Neural-network predictions for possibly hypothetical materials (not first-principles results):

ML-HSE06 + SOC predicts that the junction between AlGaAs (Al fraction 0.3125) and GaAsP (P fraction 0.75), coherently strained to (001)-oriented GaAs (remark: this method failed a lab check) has a hole barrier from the first layer into the second of 0.02 eV.
ML-HSE06 + SOC predicts that the junction between In0.125Al0.375Ga0.5As0.125Sb0.875 and InAs, coherently strained to (001)-oriented AlAs (remark: this method failed a lab check) has a hole barrier from the first layer into the second of 0.60 eV.
ML-HSE06 + SOC gives the junction between AlAsSb (Sb fraction 0.6875) and Al0.0625Ga0.9375As0.625Sb0.375, coherently strained to (001)-oriented Al0.5625Ga0.4375As (remark: this method failed a lab check) a hole barrier from the first layer into the second of -0.10 eV.
ML-HSE06 + SOC gives the junction between GaAs and In0.8125Ga0.1875As0.9375P0.0625, coherently strained to (001)-oriented GaAs (remark: this method failed a lab check) a hole barrier from the first layer into the second of -0.26 eV.
ML-HSE06 + SOC gives the junction between GaSb and AlGaSb (Al fraction 0.75), coherently strained to (110)-oriented InAs (remark: this method failed a lab check) a hole barrier from the first layer into the second of 0.32 eV.
ML-HSE06 + SOC predicts that the junction between InAlP (In fraction 0.875) and Al0.0625Ga0.9375As0.875Sb0.125, coherently strained to (001)-oriented GaAs0.875P0.125 (remark: this method failed a lab check) has a hole barrier from the first layer into the second of -0.60 eV.
ML-HSE06 + SOC gives the junction between ZnMgS (Zn fraction 0.5625) and ZnMgS (Zn fraction 0.75), coherently strained to (001)-oriented Zn0.5625Mg0.4375S (remark: this method failed a lab check) a hole barrier from the first layer into the second of -0.20 eV.
ML-HSE06 + SOC predicts that the junction between GaP and InAlP (In fraction 0.8125), coherently strained to (001)-oriented In0.625Ga0.375P (remark: this method failed a lab check) has a hole barrier from the first layer into the second of 0.29 eV.